Machine-learning estimates, not calculations

With estimated HSE06, we obtain for a magnesium atom occupying a germanium lattice site complexed with a silicon atom occupying a germanium lattice site (MgGe–SiGe) in α-quartz germanium dioxide (remark: shallow levels aren't counted) a transition level ε(-/2-) measured from the VBM of 3.02 eV.